Estimated by a model fitted to DFT

body-centered tetragonal In(101)/α2-Ti3Al(0001) stack by ML-r²SCAN+rVV10 => work of separation 2.53 J/m²
Pm-3m LaB6(111) on Fm-3m Li2O(111) by ML-r²SCAN+rVV10 (remark: this method failed a lab check: work of separation) => work of separation 0.54 J/m²
film of Ni(111) on TiB(210) (FeB type) by ML-r²SCAN+rVV10 (remark: this method has passed no lab check, and failed one on pairs that react) => work of separation 4.77 J/m²
monoclinic NbSb2(20-1)/fcc Pt(111) stack by ML-r²SCAN+rVV10 => work of separation 2.92 J/m²
body-centered tetragonal In(101)/triclinic Nb2Se9(010) stack by ML-r²SCAN+rVV10 (remark: this method failed a lab check: work of separation) => work of separation 0.59 J/m²
Sc(0001) on Si3N4(10−10) (β-silicon nitride structure) by ML-r²SCAN+rVV10 (remark: this method failed its lab check) => work of separation 3.1 J/m²
film of Pt(001) on W-terminated WC(0001) (tungsten carbide type) by ML-r²SCAN+rVV10 (remark: this method has passed no lab check, and failed one on pairs that react) => work of separation 6.02 J/m²
film of Fe(110) on MoN-terminated MoN(11−20) (δ-MoN type) by ML-r²SCAN+rVV10 (remark: this method has passed no lab check, and failed one on pairs that react) => work of separation 3.8 J/m²